These notes report only estimates from a machine-learned model of what the named methods would give, not calculations or measurements. Some random noise has been added.

The best-site segregation energy (interface minus semiconductor interior) obtained with estimated r2SCAN for substitutional Te on the Ge site at the plane of contact between PtGe2 and Ge(111) (remark: an idealized interface) is -2.1 eV.
The estimated r2SCAN prediction for the best-site segregation energy of one B atom in place of a host Si atom at an interface site in the SrSi/SiGe(110) stack (remark: an idealized interface) is -0.8 eV.
Q: What is the estimated r2SCAN segregation energy (negative when the best interface site is more stable than a site inside the semiconductor) for Ni2Ga3 on Si(110) with a single C atom replacing Si at the interface (remark: an idealized interface)? A: -0.64 eV.
Estimated r2SCAN puts the interface segregation energy for the Ta_i defect at the Mo8P5/Si(111) interface (remark: an idealized interface) at -2.4 eV.
